Rough figures, taken from calculations and perturbed at random

periclase (MgO), Na replacing Mg next to a vacant O site by approximate hybrid DFT (HSE06) → E_bind (neutral pair from neutral constituents, isolated defects minus complex) 4.22 eV
tetragonal OSn, migration of the Hf interstitial, doubly positive by approximate hybrid DFT (HSE06) (remark: r2SCAN's barrier changed by +0.37 eV from the smaller supercell to the larger, so it may not be converged in the cell's size; In r2SCAN a form with the displaced host atom further from the guest, or the host further rearranged, lies up to 0.5 eV below the lowest compact form) → Em in the (0 0 1) plane 2.05 eV
polar orthorhombic HfO2 [No. 29], Ti replacing Hf next to Zr replacing Hf by approximate hybrid DFT (HSE06) → E_bind (Ti(Hf)^{2-} + Zr(Hf)^{0} ⇌ (Ti(Hf)–Zr(Hf))^{2-}, isolated defects minus complex) 0.08 eV
hexagonal GaN, As replacing N next to Fe replacing Ga by approximate hybrid DFT (HSE06) → trap level Et − Ev (0/-) 2.36 eV
zinc-blende InP [F-43m], Cd on In's site next to a vacancy of In by approximate hybrid DFT (HSE06) (remark: Cd_In–v_In(0) can rearrange into a lower defect; the host may rearrange around Cd_In–v_In(0); Cd_In–v_In can rearrange into a lower defect) → trap level Et − Ev (0/3-) 1.32 eV
ordered Hf0.5Zr0.5O2 [No. 7], Sr replacing Hf next to an interstitial H atom, modeled as an ordered alloy by approximate hybrid DFT (HSE06) → E_bind (Sr(Hf)^{2-} + H(i)^{-} ⇌ (Sr(Hf)–H(i))^{3-}, isolated defects minus complex) 0.88 eV
SnO2 [P42/mnm], Ni migration by the interstitial mechanism, rutile, charge +2, unpaired electrons: 2 by approximate hybrid DFT (HSE06) (remark: By the program's test, r2SCAN's top is a crossing of two electronic states, and not a smooth saddle) → migration barrier along [0 0 1] 0.6 eV
c-In2O3, W replacing In next to a vacant In site by approximate hybrid DFT (HSE06) (remark: the host may rearrange around W_In–v_In(+3)) → trap depth Ec − Et (3+/0) 1.61 eV
Si-I, substitutional Pt atom next to an interstitial H atom by approximate hybrid DFT (HSE06) → E_bind (Fermi level at the conduction band minimum, isolated defects minus complex) 1.39 eV
wurtzite ZnO [P63mc], Cl on O's site next to N on O's site by approximate hybrid DFT (HSE06) → E_bind (Cl(O)^{+} + N(O)^{0} ⇌ (Cl(O)–N(O))^{+}, isolated defects minus complex) 0.28 eV
3C-SiC [F-43m], N on C's site next to P on Si's site by approximate hybrid DFT (HSE06) → E_bind (N(C)^{+} + P(Si)^{+} ⇌ (N(C)–P(Si))^{2+}, isolated defects minus complex) -1.05 eV
Cu2O [No. 224], Cl replacing O next to Cl replacing O by approximate hybrid DFT (HSE06) → trap level Et − Ev (+/0) 0.44 eV